Machine-learning estimates, not calculations

HoMg (100)/Ni3C (10-14); surrogate r2SCAN+rVV10; work of interfacial separation: 4.03 J/m²
VSi2 (0001)–La (111) interface; surrogate r2SCAN+rVV10 (remark: this method has passed no lab check, and failed one on pairs that react); work of separation (WoS): 2.77 J/m²
ZrSi (210)–Ce (001) interface; surrogate r2SCAN+rVV10 (remark: this method has passed no lab check, and failed one on pairs that react); work of separation (WoS): 2.32 J/m²
KCl (001)–Rh (001) interface; surrogate r2SCAN+rVV10 (remark: this method failed a lab check: a work of adhesion's change between two substrates); work of separation (WoS): 0.58 J/m²
R-3m RbLaS2(10-11) on R-3m Sb2Te3(0001); surrogate r2SCAN+rVV10; work of interfacial separation: 0.25 J/m²
WC (11-20)/Er2O2Se (01-11); surrogate r2SCAN+rVV10 (remark: this method failed a lab check: work of separation); work of interfacial separation: 1.61 J/m²
CaMoO4 (001)–Al (001) interface; surrogate r2SCAN+rVV10 (remark: this method failed a lab check: a work of adhesion's change between two substrates); work of separation (WoS): 0.92 J/m²
PtSn2 (111)/KH (100); surrogate r2SCAN+rVV10 (remark: this method failed a lab check: work of separation); work of interfacial separation: 0.6 J/m²
P-3m1 ZrS2(0001) on P63/m Si3N4(0001); surrogate r2SCAN+rVV10; work of interfacial separation: 0.81 J/m²
MoB2 (10-11)/GaSb (110); surrogate r2SCAN+rVV10 (remark: this method failed a lab check: work of separation); work of interfacial separation: 2.27 J/m²
GaSb (111)A/WS2 (0001); surrogate r2SCAN+rVV10; work of interfacial separation: 0.3 J/m²
CoPt (100)/TaB2 (10-12); surrogate r2SCAN+rVV10; work of interfacial separation: 4.08 J/m²
TbMg (100)/ScSi (001); surrogate r2SCAN+rVV10; work of interfacial separation: 2.32 J/m²
Y2C (0001)/IrSi (010); surrogate r2SCAN+rVV10; work of interfacial separation: 3.29 J/m²
ZrAl3 (001)/Nb5Te4 (110); surrogate r2SCAN+rVV10; work of interfacial separation: 1.25 J/m²
Fe3Al (100)/Cu (111); surrogate r2SCAN+rVV10; work of interfacial separation: 3.14 J/m²
Sr-terminated SrSnO3 (010)–CoAl (110) interface; surrogate r2SCAN+rVV10 (remark: this method failed a lab check: a work of adhesion's change between two substrates); work of separation (WoS): 0.97 J/m²
SiTe2 (0001)/GdAlO3 (110); surrogate r2SCAN+rVV10 (remark: this method failed a lab check: work of separation); work of interfacial separation: 0.4 J/m²
TiC (100)/FePt (001); surrogate r2SCAN+rVV10; work of interfacial separation: 3.66 J/m²
Pm-3m SmRh(111) on I41/amd MoB(001); surrogate r2SCAN+rVV10; work of interfacial separation: 3.4 J/m²
SrSnO3 (010)/GaP (100); surrogate r2SCAN+rVV10; work of interfacial separation: 1.5 J/m²
W2B (211)/SrSb2O6 (11-20); surrogate r2SCAN+rVV10 (remark: this method failed a lab check: work of separation); work of interfacial separation: 3.17 J/m²
YB6 (111)/Bi2Te2S (0001); surrogate r2SCAN+rVV10 (remark: this method failed a lab check: work of separation); work of interfacial separation: 0.33 J/m²
Zr3O (0001)/CdAs2 (110); surrogate r2SCAN+rVV10 (remark: this method failed a lab check: work of separation); work of interfacial separation: 2.84 J/m²
Im-3m Nb(100) on P63/mmc WSe2(0001); surrogate r2SCAN+rVV10 (remark: this method failed a lab check: work of separation); work of interfacial separation: 1.34 J/m²
Ta (110)/zinc-blende BN (100); surrogate r2SCAN+rVV10 (remark: this method failed a lab check: work of separation); work of interfacial separation: 4.28 J/m²
Mg (10-10)/CaWO4 (101); surrogate r2SCAN+rVV10 (remark: this method failed a lab check: work of separation); work of interfacial separation: 0.66 J/m²
CaCl2 (010)/AlInAs2 (100) [zincblende (110)]; surrogate r2SCAN+rVV10; work of interfacial separation: 1.03 J/m²
Al (100)/NbSe3 (001); surrogate r2SCAN+rVV10; work of interfacial separation: 0.91 J/m²
ZrSi2 (001)/SiO2 (100) [I-42d]; surrogate r2SCAN+rVV10 (remark: this method failed a lab check: work of separation); work of interfacial separation: 1.84 J/m²
Ni3S2 (01-12)/ZnSnAs2 (110); surrogate r2SCAN+rVV10 (remark: this method failed a lab check: work of separation); work of interfacial separation: 1.27 J/m²
Ni(111) on B-ended MgB2(0001) (aluminium diboride structure); surrogate r2SCAN+rVV10 (remark: this method has passed no lab check, and failed one on pairs that react); work of separation (WoS): 5.08 J/m²